Properties predicted by machine learning for known or invented materials (not first-principles results).

When barium platinum silicide (BaPtSi) (Pnma, no. 62) is calculated with ML-r²SCAN, the estimated band-gap energy is 0.00 eV.